According to ML-r2SCAN+U, the (10-11) surface of InV3O9 (P-6c2) (from the bulk band edges) has an ionisation energy of 8.9 eV.
According to ML-DFT-r2SCAN, a (101) slab of HgSe2 (Pnnm, No. 58) (from the bulk band edges) has an ionisation energy of 5.1 eV.
At the ML-DFT-HSE06 level, the (001) surface of Bi3InBa2Se8 (C2/m) (from the bulk band edges) shows an ionisation energy of 5.4 eV.
According to ML-DFT-r2SCAN, a (211) slab of La2NbO5 (I4/m, No. 87) (from the bulk band edges) has an ionisation energy of 5.1 eV.
According to ML-DFT-HSE06, the (20-1) surface of HgPuV2O8 (C2/m) (from the bulk band edges) has an ionisation energy of 8.6 eV.
According to ML-DFT-HSE06, a (11-20) slab of SrCN2 (R-3m, No. 166) (from the bulk band edges) has an ionisation energy of 4.9 eV.
According to ML-r2SCAN+rVV10, a (11-20) slab of CaCd4S5 (R3m, No. 160) (from the bulk band edges) has an ionisation energy of 6.0 eV.
According to ML-r2SCAN+rVV10, a (10-1) slab of Pb3SeI3Br (P2_1/m, No. 11) (from the bulk band edges) has an ionisation energy of 6.1 eV.
At the ML-DFT-r2SCAN level, a (111) slab of NdCrOTe (P4/nmm, No. 129) (from the bulk band edges) (remark: 4f levels left out) shows an ionisation energy of 3.8 eV.
At the ML-DFT-HSE06 level, a (21-31) slab of AgBiTi2O6 (R3, No. 146) (from the bulk band edges) shows an ionisation energy of 6.7 eV.
According to ML-DFT-r2SCAN, a (001) slab of ordered K0.5Na0.5LaVO4 (P4/nmm, No. 129) (from the bulk band edges) has an ionisation energy of 2.2 eV.
At the ML-DFT-HSE06 level, a (012) slab of β-SnB4O7 (from the bulk band edges) shows an ionisation energy of 6.8 eV.
At the ML-DFT-r2SCAN level, a (100) slab of Y3Ge2O8Cl (Pnma, No. 62) (from the bulk band edges) shows an ionisation energy of 7.7 eV.
According to ML-DFT-HSE06, a (116) slab of CaP2 (I4_122, No. 98) (from the bulk band edges) has an ionisation energy of 4.5 eV.
At the ML-DFT-HSE06 level, the (103) surface of SrCuO2(O2) (P-1) (from the bulk band edges) shows an ionisation energy of 6.5 eV.
At the ML-r2SCAN+rVV10 level, the (103) surface of Y2Te3 (Fddd) (from the bulk band edges) shows an ionisation energy of 5.1 eV.